| Compound | Symmetry | Functional | Remark | Highest optical phonon frequency at Γ [cm-1] |
|---|---|---|---|---|
| ordered Ag3Ta0.5Nb0.5S4 | P-4m2 | ML-r²SCAN+rVV10 | without LO-TO splitting | 405 |
| Sr3HfV2O9 (strontium hafnium vanadium oxide) | P-1 | ML-r²SCAN | without LO-TO splitting | 830 |
| Zn2RhO4 (zinc rhodium oxide) | P4122 | ML-r²SCAN | without LO-TO splitting | 656 |
| Ag2CdGeS4 | Pmn21 | ML-r²SCAN | without LO-TO splitting | 387 |
| CuNi(SO4)2 | P21/c | ML-r²SCAN+U | without LO-TO splitting | 1260 |
| Ga4SbP3 | I-42m | ML-r²SCAN+rVV10 | without LO-TO splitting | 369 |
| Ac2ScAlO6 | R-3 | ML-r²SCAN | without LO-TO splitting | 735 |
| La4Sb3S | P-4m2 | ML-r²SCAN | without LO-TO splitting | 188 |
| Ti7Fe8RuW8O48 | Cmmm | ML-r²SCAN+U | without LO-TO splitting | 866 |
| Rb2PdH4 | P42/mnm | ML-r²SCAN+rVV10 | without LO-TO splitting | 1915 |
| Na2Li4In6Fe3O15 | P-1 | ML-r²SCAN+U | without LO-TO splitting | 604 |
| Nb4Co2C (niobium cobalt carbide) | Fd-3m | ML-r²SCAN | without LO-TO splitting | 630 |